Within ML-r2SCAN+rVV10, amorphous hafnium lead barium oxide (Hf0.75Pb0.19Ba0.06O1.75) (remark: a learned potential made the glass) is found to have a density (d) of 8.9 g/cc.
P_Pb in PbTe in No. 225 (at the chemical potential limit most favorable to the defect) was studied in ML-r2SCAN+rVV10 with HSE06 band edges (remark: further charges may be stable), where its formation energy for EF in the middle of the band gap equals 0.9 eV.
an YPdBN(001) slab in No. 129 was studied in ML-r2SCAN, where its surface formation energy equals 1.4 J m⁻².
Within ML-r2SCAN, SrHfSi2O7 in No. 5 is found to have an average electron effective mass of 0.6 mₑ.